These calculated values have been blurred a little, so none is exact.

System: a NbC(100) contact to single-layer PtSe₂; functional: approximate r2SCAN+rVV10; unrelaxed work of separation: 1.0 J/m².
[approximate HSE06] The transition level below conduction band (+1/-1) for F incorporated on the Te sublattice in sphalerite-type cadmium(II) telluride is -0.1 eV.
For monolayer PtS2 on Os(10-10) (remark: the sheet didn't stay whole), the unrelaxed work of separation expected from approximate r2SCAN+rVV10 is about 3.36 J/m².
As for Ca on Ga's site next to a vacancy of Ga in β-Ga2O3 (C2/m) (remark: Ca_Ga–v_Ga(+3) can rearrange into a lower defect; the host may rearrange around Ca_Ga–v_Ga(+3); Ca_Ga–v_Ga(0) can rearrange into a lower defect; Ca_Ga–v_Ga can rearrange into a lower defect), the transition level above valence band (+3/0) with approximate r2SCAN comes out at about -0.9 eV.
The approximate HSE06 transition level below conduction band (0/-1) for a defect pair of P incorporated on the Si sublattice and vanadium incorporated on the Si sublattice in 4H-carborundum (P6₃mc) (remark: at or just beyond a band edge in HSE06) is -0.43 eV.
Next is the C-N pair (C_O–N_O) in α-aluminum(III) oxide (R3̄c), where approximate PBE0 puts the transition level above valence band (-1/-2) at 5.56 eV.
Here the hole barrier for amorphous Al0.7Ca0.3O1.35 on 3C-SiC (remark: a learned potential made the glass; this method failed its lab check) is given by approximate r2SCAN with hybrid band edges as about 2.13 eV.
The approximate r2SCAN number for the energy relative to the main interface site (in place of In, in the interior of In0.5Ga0.5P) of B substituting for Ga or In at the In₀.₅Ga₀.₅P/GaAs(001) interface (incorporated dose: 1.56x10^14 at/cm2) is about 0.09 eV.
The approximate r2SCAN functional places the vacancy formation energy for the Pt–vacancy pair moving on the W sublattice in bcc wolfram (Im3̄m) at 3.87 eV.
Approximate r2SCAN | Sc on Zr's site next to Y on Zr's site in monoclinic ZrO2 (P21/c) | metastable transition level above valence band (-1/-2) | 0.7 eV
At the approximate r2SCAN+rVV10 with HSE06 band edges level, the electron barrier for NiSi(001)/Y₂MoO₆(110) (remark: this method failed a lab check: a barrier's change between two metals on one substrate) is about 0.3 eV.
Approximate r2SCAN | the Cu interstitial at the interface between Ge and the Si(001) substrate (incorporated dose: 0.84x10^14 at/cm2) (remark: another sort of site lies lower) | segregation energy (from the interior of Ge) | -0.52 eV
Modelling the Si–vacancy pair moving on the Zn sublattice in zinc-blende ZnS (F4̄3m, q=0) with approximate r2SCAN, one finds that the top of the highest hop in which the guest moves is about 2.45 eV.
